{"formula": "Zr₃VN₄", "sg": "Cmmm", "xc": "ML-DFT-r2SCAN", "formation energy [eV per atom]": -1.77}
{"formula": "Eu₂SrLaZr₂Ti₂N₈", "sg": "P4mm", "xc": "ML-r²SCAN+rVV10", "formation energy [eV per atom]": -1.73}